Estimated by a model fitted to DFT

surrogate r²SCAN+rVV10 run on P4/mbm Hf3Ge2(100) on F-43m BeTe(100) (remark: this method failed a lab check: work of separation) finished: work of separation = 1.93 J/m²
surrogate r²SCAN+rVV10 run on P-42₁c Pd₄Se (110) on a P-3m1 SrMg₂N₂ (10-11) substrate (remark: this method failed a lab check: work of separation) finished: work of separation = 2.26 J/m²
surrogate r²SCAN+rVV10 run on P6₃/mmc Ti (10-10) on a R-3m SrSn₂As₂ (0001) substrate finished: work of separation = 2.31 J/m²
surrogate r²SCAN+rVV10 run on P4/mmm TaRu (110) on a Pnma BaH₂ (011) substrate (remark: this method failed a lab check: work of separation) finished: work of separation = 2.05 J/m²
surrogate r²SCAN+rVV10 run on P6₃/mmc Pt₂Si₃ (10-10) on a P4₃2₁2 Cu₂S (101) substrate (remark: this method failed a lab check: work of separation) finished: work of separation = 1.61 J/m²
surrogate r²SCAN+rVV10 run on Fd-3m MgCu2(100) on I-4 ZnAl2Se4(001) (remark: this method failed a lab check: work of separation) finished: work of separation = 1.35 J/m²
surrogate r²SCAN+rVV10 run on F-43m CuI (111)B on a R-3m Sb₂Te₂Se (0001) substrate finished: work of separation = 0.27 J/m²
surrogate r²SCAN+rVV10 run on P63/m Nb3S4(10-10) on Fm-3m K2SnCl6(100) (remark: this method failed a lab check: work of separation) finished: work of separation = 0.8 J/m²
surrogate r²SCAN+rVV10 run on Cmcm CsCuO(010) on Fm-3m Na2Te(111) finished: work of separation = 0.4 J/m²
surrogate r²SCAN+rVV10 run on Pm-3m ScAl₃ (100) on a Fm-3m Cu (111) substrate finished: work of separation = 3.12 J/m²
surrogate r²SCAN+rVV10 run on Fm-3m SrCl₂ (111) on a F-43m CdSe (110) substrate finished: work of separation = 0.36 J/m²
surrogate r²SCAN+rVV10 run on Pa-3 PdAs2(111) on Fm-3m Au(111) finished: work of separation = 1.89 J/m²
surrogate r²SCAN+rVV10 run on R-3m MoB2(10-11) on Fm-3m CsF(100) (remark: this method failed a lab check: work of separation) finished: work of separation = 0.39 J/m²
surrogate r²SCAN+rVV10 run on P6/mmm YCo5(0001) on Pmmn Cu3Al(001) finished: work of separation = 3.84 J/m²
surrogate r²SCAN+rVV10 run on Im-3m K (111) on a Fm-3m InTe (111) substrate finished: work of separation = 1.22 J/m²
surrogate r²SCAN+rVV10 run on Pnma SrSnO₃ (010) on a P4/nmm SmSF (001) substrate finished: work of separation = 1.15 J/m²